These calculated values have been blurred a little, so none is exact

compound, symmetry, case, method, binding energy (positive if they attract) (Zn_Ga(0) + H_i(+1) → Zn_Ga–H_i(+1)) [eV]
monoclinic IGZO, P2/m, "(Zn_Ga–Hᵢ) defect complex, ordered alloy structure", approximate HSE06 hybrid DFT, 0.13